ML estimates for real and hypothetical materials

When KBaLaAs2Se8 in Cc is calculated with ML-r²SCAN, the modulus of rigidity is 9.0 GPa.